Output of a DFT surrogate for real and hypothetical materials (not simulated directly).

crystal	space group	method	result
hexagonal Zn4Mg6Si2As3C5	P6_3/mmc, No. 194	ML-DFT-r2SCAN	shear modulus 63 GPa
orthorhombic MgTi2O5(001)/trigonal Pd3P2S8(0001) heterojunction	-	ML-r²SCAN+rVV10 with HSE06 band edges	valence offset (film less substrate) 0.50 eV
tetragonal KTlC4N4	I4_1/a, No. 88	ML-DFT-r2SCAN	estimated band gap 6.26 eV
TiS2/BiOI monolayer contact	-	ML-r²SCAN+rVV10	unrelaxed work of separation 0.23 J/m²